{"formula": "ordered Sc₀.₂₅Al₀.₇₅N", "sg": "Amm2", "case": "scandium-site manganese", "xc": "an ML model of the study of a defect (r²SCAN, against HSE06's band edges)", "remark": "further charges may be stable", "defect's formation energy in mid-gap, under the growth that favours it [eV]": -0.3}
{"formula": "MgS0.9375Se0.0625/Ge on GaAs(001)", "xc": "ML-HSE06 + spin-orbit coupling", "remark": "this method failed a lab check", "electron barrier from the first layer into the second [eV]": -0.5}